These notes report only estimates from a machine-learned model of what the named methods would give, not calculations or measurements. Some random noise has been added.

Turning to Au on W's site next to interstitial Sc in 2H-WS2 (P63/mmc), the ML-estimated HSE06 pairing energy (energy released on pairing) for neutral defects amounts to 3.6 eV.
Based on ML-estimated r²SCAN, the segregation energy (negative when the best interface site is more stable than a site inside the semiconductor) for carbon substituting for Si in the interfacial region of Ta2Si/Si(001) (remark: an idealized interface) is estimated at -1.1 eV.
Within ML-estimated HSE06, the binding energy (positive if they attract) (between neutral defects) for the Ni(i)–Te(As) center in zinc-blende gallium monoarsenide (F-43m) comes to 0.6 eV.
Applied to magnesium on a host lattice site sitting between the BaGe6 film and the Si(110) surface (remark: an idealized interface), ML-estimated r²SCAN gives the interfacial dopant segregation energy as about -2.8 eV.
Estimated relaxed separation work for the Bi(0001)/MoN-ended δ-MoN-structured MoN(11-20) junction incorporating 1.1e15 nitrogen atoms per square centimetre (remark: this method has passed no lab check, and failed one on pairs that react) (ML-estimated r2SCAN+rVV10): 0.62 J/m2.
In ML-estimated HSE06, the incremental binding energy (separate cluster and interstitial minus the combined complex, all neutral) associated with the complex formed when an interstitial copper atom joins a cluster of two In substituted next to a vacancy in diamond cubic elemental silicon is about 2.06 eV.
System: antimony on the Ge sublattice at the boundary between Ge(111) and a film of NiSi2 (remark: an idealized interface); functional: ML-estimated r²SCAN; segregation energy (dopant energy at the best interface site minus that inside the semiconductor): -0.8 eV.
Using ML-estimated r²SCAN, we find that the best-site segregation energy for the fluorine interstitial at the interface of Ge(111) with an overlayer of YIn3 (remark: an idealized interface) is -2.57 eV.
For interstitial Fe next to interstitial S in 2H-WS2 (P63/mmc), the pairing energy for neutral pair from neutral constituents (positive = bound) at the ML-estimated HSE06 level of theory is 0.99 eV.
